{"compound": "amorphous Zr58Al32Ti10 oxynitride with 30% N", "method": "ML-r2SCAN+rVV10", "remark": "a learned potential made the glass", "ΔE_form [eV atom⁻¹]": -2.87}
{"compound": "orthorhombic TiGe2 (010) covered by face-centered cubic Pt (111)", "method": "ML-r2SCAN+rVV10", "remark": "this method failed a lab check", "work of separation [J/m2]": 3.94}
{"compound": "ZnGaNbHf2O8", "space_group": "Cmc2_1", "method": "ML-HSE06", "predicted energy band gap [eV]": 2.36}
{"compound": "Yb8Sb2O15(10-14) surface", "space_group": "R32", "method": "ML-r2SCAN+U", "E_vac − E_VBM [eV]": 5.00}